Estimates, from a fitted model

Each compound, then its ML-estimated volume modulus [gigapascals]
TiHfInO (space group P63/mmc) | 145
ordered Cs2Te0.5S0.5 | 12.5
Rb0.3K0.7Cl | 17.6
Fe3H10N2F13 | 29.5
Cd3(SbO4)2 | 147
CsNaO | 29.3
InMgLiCl | 33.4
CaRu4Sb12 | 100
Ca0.01Ba2.99MoTaO8.5 | 78
Ru3Ni2Se8 | 99
Ag2Co2HfS6 | 72
Sb3.42Te3.58Mo3 (space group Im-3m) | 93
SiS2C2N2 | 11.6
MnAl2Si2O8 | 107
Ga0.3Co0.7HO2 | 151
Si0.15Ge0.85 | 78
Al2ZnFe2GeO8 | 175
Pr5CsO8 | 102
MoN2 | 333
Cd2SiH2S5 | 34.4
V11Cs4O30 | 45.6
PdBr4 (space group Fdd2) | 15.0
Ba3W0.25Mo0.75TaO8.5 (space group R-3m) | 84
AuMo18Sn4S25 | 81
CsCdZn2F7 | 61
Cu3Al | 131
SrMgSi2O6 | 104
PtFeGa (space group P63/mmc) | 160
Fe2EuSb2 | 36.6
HoNaAs4O12 | 73
La3GeS5(SH)3 (space group P21/m) | 44.0
ErP3O9 | 55